Neural-network predictions for materials that may not exist:

Within ML-DFT (r2SCAN), the (100) surface of CaLa2O4 [Cmce] is found to have an ionization energy of 5.18 eV.

The (2 0 -1) facet of Cu₂ZrTeS₂ [C2/m] was studied in ML-r2SCAN+U+rVV10, where its ionization energy equals 5.07 eV.

The (2 0 -1) facet of LiAl(SeO₄)₂ [C2] was studied in ML-DFT (r2SCAN), where its ionization energy equals 8.27 eV.

The (112) surface of Cs4PdP2S8 [P-1] was studied in ML-r2SCAN+rVV10, where its ionization energy equals 4.43 eV.

The (0 2 1) facet of ZnAl₂S₄ (zinc thioaluminate) [Cc] was studied in ML-DFT (r2SCAN), where its ionization energy equals 6.53 eV.

The (0 1 0) facet of Be₂AlPN₄ [Pc] was studied in ML-DFT (r2SCAN), where its ionization energy equals 5.98 eV.

Within ML-DFT (r2SCAN), the (30-1) surface of Cu3ZnAlCrO6 [C2] is found to have an ionization energy of 4.82 eV.

The (0 1 2) facet of BaZnS₂ [P222] was studied in ML-r2SCAN+rVV10, where its ionization energy equals 4.95 eV.

The (0 1 1) facet of CsNI₃ [P2₁/c] was studied in ML-r2SCAN+rVV10, where its ionization energy equals 5.86 eV.

Within ML-DFT (r2SCAN), the (1 0 -1) facet of K₉Sb₃P₃Au [C2/m] is found to have an ionization energy of 2.21 eV.

Within ML-DFT (r2SCAN), the (120) surface of Ca4LaAsTe4 [I4/m] is found to have an ionization energy of 4.36 eV.

Within ML-DFT (r2SCAN), the (1 0 2) facet of CaBeO₂ [Pnma] is found to have an ionization energy of 4.74 eV.

The (0 0 1) facet of InAu₃O₆ [I4₁/a] was studied in ML-DFT (r2SCAN), where its ionization energy equals 6.73 eV.

The (1 0 0) facet of CdAl₂S₄ (cadmium thioaluminate) [I-4] was studied in ML-DFT (r2SCAN), where its ionization energy equals 6.67 eV.

The (-1 1 1) facet of Mg₂ZrBi₃S₉O₄ [P-1] was studied in ML-DFT (r2SCAN), where its ionization energy equals 5.23 eV.

The (0001) facet of KH (potassium hydride) [P6₃/mmc] was studied in ML-DFT (r2SCAN), where its ionization energy equals 3.41 eV.

The (0 0 1) facet of Mg₂GeO₄ (magnesium orthogermanate) [I4/mmm] was studied in ML-DFT (r2SCAN), where its ionization energy equals 5.99 eV.

The (010) surface of BaSr2O4 [P21/m] was studied in ML-DFT (r2SCAN), where its ionization energy equals 3.38 eV.

Within ML-DFT (r2SCAN), the (1 0 1) facet of CuCdGaSe₂S [C222] is found to have an ionization energy of 5.33 eV.

Within ML-r2SCAN+rVV10, the (11-1) surface of KGaSe3 [P1] is found to have an ionization energy of 5.03 eV.

The (110) surface of CsUTeO6 [Imma] was studied in ML-DFT (r2SCAN), where its ionization energy equals 4.42 eV.

The (1 0 0) facet of Hg₂CdZnTe₄ [I-4] was studied in ML-r2SCAN+rVV10, where its ionization energy equals 5.24 eV.

Within ML-DFT (r2SCAN), the (1 0 1) facet of RbBe₃BS₅ [C222₁] is found to have an ionization energy of 5.29 eV.

Within ML-DFT (r2SCAN), the (111) surface of BiRhSe [P213] is found to have an ionization energy of 4.80 eV.

Within ML-DFT (r2SCAN), the (100) surface of PbLu2S4 [Pnma] is found to have an ionization energy of 5.41 eV.

The (0 0 1) facet of InAsSe [Pnma] was studied in ML-r2SCAN+rVV10, where its ionization energy equals 5.45 eV.

The (2 2 1) facet of BaLa₂Sc₂Sn₃O₁₃ [P-1] was studied in ML-DFT (r2SCAN), where its ionization energy equals 5.95 eV.

The (1 3 -3) facet of Ca₃Hg₃Te₆P₈S₁₀ [C2/c] was studied in ML-DFT (r2SCAN), where its ionization energy equals 5.56 eV.

The (-221) surface of YPbTe4 [P-1] was studied in ML-r2SCAN+D4, where its ionization energy equals 4.88 eV.

The (1 2 1) facet of NaSr₄SiS₄ [I-4] was studied in ML-r2SCAN+rVV10, where its ionization energy equals 3.37 eV.

Within ML-DFT (r2SCAN), the (1 0 0) facet of Li₂BiTaO₆ [Pbcm] is found to have an ionization energy of 6.79 eV.

The (0 1 1) facet of Mg₃Zn₃Cd₂Se₈ [Pmn2₁] was studied in ML-DFT (r2SCAN), where its ionization energy equals 6.24 eV.